Values estimated by a neural network

Task: estimate the ML-r²SCAN+rVV10 result for MnGeH₂₆C₂₄N₂O₆ (space group P1̄).
Answer: hole density-of-states effective mass 10.5 m_0

Q: What does ML-r²SCAN+rVV10 give for Cs2Rb5H7 (space group P2/c)?
A: The hole density-of-states effective mass is 2.07 m_0.